Neural-network predictions (not first-principles results)

an ML model of the study of a defect (r²SCAN, against HSE06's band edges) gives a Vac_N center in Mg3ScN3 in No. 1 (remark: further charges may be stable) a formation energy of the defect with the Fermi level at mid-gap, under growth conditions that favour it of 0.2 eV.
ML-r²SCAN+rVV10 predicts that a film of cubic YSb(100) on tetragonal Cr5B3(112) (remark: this method failed a lab check) has an interface separation energy of 2.6 J/m^2.
ML-r2SCAN gives Nd28C2O41 in P-1 (remark: 4f levels left out) a predicted E_gap of 3.6 eV.
ML-r²SCAN+D4 gives YAuGeS3 in No. 63 a shear modulus μ of 24 GPa.
ML-HSE06 gives GaInF6 in R-3 a predicted E_gap of 6.9 eV.
ML-r2SCAN predicts that La0.41Si0.36Ta0.2Mg0.03Ox glass (remark: a learned potential made the glass) has a formation energy per atom (ΔE_f) of -3.3 eV per atom.
ML-HSE06, on the structure from r²SCAN+U predicts that BeMn2F6 in C2/c has a high-frequency dielectric constant of 2.1.
ML-r2SCAN gives a Nb3Os contact to InP(001) an interfacial energy σ of 0.1 J/m^2.
ML-PBEsol gives AlSb2O6 in P42/mnm a shear modulus μ of 102 GPa.
ML-r²SCAN with hybrid band edges predicts that Dy2O3/Ga2AsP (remark: a learned potential made the glass; this method failed a lab check; 4f levels left out) has a conduction band offset (barrier for electrons) of 1.2 eV.
ML-r2SCAN predicts that oxygen in nickel at 850 K has a GB segregation free energy of -1.3 eV.
ML-r²SCAN+rVV10 gives the (10-17) face of RbNaGa2Br8 in No. 148 an E_vac − E_VBM of 7.3 eV.
ML-r²SCAN+U gives NaScGe2O6 in C2/c (at 300 K) a phonon thermal conductivity of the isotopically pure crystal of 3.0 W/mK.
ML-r2SCAN predicts that the (Rh_Pt + Pt_Rh) defect complex in RhPd3Pt8 in No. 1 (charge: 0) has an energy cost of swapping two nearby atoms of -0.1 eV.
ML-r2SCAN predicts that the (0001) face of Zr8N in No. 164 has a γ_surf of 1.8 J/m^2.
ML-HSE06 with spin–orbit coupling predicts that the In0.75Al0.25As0.1875P0.8125/InAsP (P content 81.25%) heterojunction, (110) orientation, at the in-plane lattice constant of InP (remark: this method failed a lab check) has a VBO (In0.75Al0.25As0.1875P0.8125 relative to InAs0.1875P0.8125) of -0.1 eV.
ML-r2SCAN gives Sc18Mo2PoO36 in No. 147 (at 300 kelvin) a phonon thermal conductivity of the isotopically pure crystal of 4 W/mK.
ML-r2SCAN predicts that In–Te–S glass (36 at.% In, 12 at.% Te and 52 at.% S) (remark: a learned potential made the glass) has a low-frequency dielectric constant of 19.
ML-r²SCAN+rVV10 with HSE06 band edges gives a Vac_Ca center in Ca5MnP4 in No. 8 (remark: further charges may be stable) a (+1/0) thermodynamic transition level above the valence band edge of 0.3 eV.
ML-r2SCAN gives V12SiGeMo10 in No. 107 a formation energy per atom of -0.2 eV per atom.
ML-r²SCAN+U, with HSE06's ε∞ gives RbNdW2O8 in No. 15 a static ε_r of 12.
an ML model of a dielectric-dependent hybrid with spin–orbit coupling gives LaAl0.25Sc0.75O3/KTaO3 on Ba0.5Sr0.5TiO3(001) (remark: this method failed a lab check) a VBO (LaAl0.25Sc0.75O3 relative to KTaO3) of 0.2 eV.
ML-r2SCAN predicts that a neutral Vac_Bi center in IrBi4 in No. 152 (Bi-rich limit) has an energy of formation of 1.3 eV.
ML-r²SCAN+rVV10 with HSE06 band edges gives a W(110)/ZnF2(100) stack an E_c − E_F at the interface of 1.6 eV.